Estimated by a model fitted to DFT

Crystal, Functional, Remark, Work of separation [J/m²]
calcium pyrotantalate (110)/germanium(111), ML-predicted r2SCAN+rVV10, -, 0.68
actinium(100)/thorium disulfide (100), ML-predicted r2SCAN+rVV10, this method failed a lab check: work of separation, 1.84
Fm-3m Al(110) on Pna21 BiInO3(100), ML-predicted r2SCAN+rVV10, this method failed a lab check: work of separation, 1.83
CaMg2As2(10-11)/Sr2In2O5(100), ML-predicted r2SCAN+rVV10, -, 1.82
Ta5N6(10-10)/TbMg(100), ML-predicted r2SCAN+rVV10, -, 4.38
tantalum diarsenide (20-1)/osmium diantimonide (101), ML-predicted r2SCAN+rVV10, this method failed a lab check: work of separation, 1.78
Ti5Te4(100)/cubic germanium telluride (110), ML-predicted r2SCAN+rVV10, this method failed a lab check: work of separation, 0.29
silicon ditelluride (0001)/CuMnAs(001), ML-predicted r2SCAN+rVV10, -, 1.64
KTbS2(10-14)/InGaP2(100) [zincblende (110)], ML-predicted r2SCAN+rVV10, -, 0.61
dimolybdenum carbide (101)/RbHoS2(0001), ML-predicted r2SCAN+rVV10, this method failed a lab check: work of separation, 0.5
iridium trifluoride (10-14)/thorium disulfide (011), ML-predicted r2SCAN+rVV10, -, 2.88
Re(0001) on Y2SiO5(−111) (X2 oxyorthosilicate structure), ML-predicted r2SCAN+rVV10, this method failed a lab check: a work of adhesion's change between two substrates, 1.23
R-3 Mo3Te4(11-20) on R-3m BaGeF6(01-12), ML-predicted r2SCAN+rVV10, this method failed a lab check: work of separation, 0.31
yttrium diboride (11-20)/zinc germanium nitride (010), ML-predicted r2SCAN+rVV10, this method failed a lab check: work of separation, 2.37
tin dioxide (110)/sodium iodide (110), ML-predicted r2SCAN+rVV10, -, 0.53
yttrium tantalate (001)/sodium phosphide (0001), ML-predicted r2SCAN+rVV10, -, 0.52